A fitted model's guesses for known or invented materials

We ran ML-r²SCAN+rVV10 on face-centered cubic Al(100)/hexagonal Ru(0001) and found that its shortest distance across is 2.47 Å. We ran ML-r²SCAN on Ti₄SnSb in I4mm, no. 107 and found that its resistivity times mean free path is 29.4 ×10⁻¹⁶ Ω m². When MnAl2 in Cmmm is calculated with ML-r²SCAN, the reflectance (650 nm) is 58.5 %. We ran ML-r²SCAN+U on TiMnSnO6 in I41md and found that its Curie Weiss temperature is -9 K.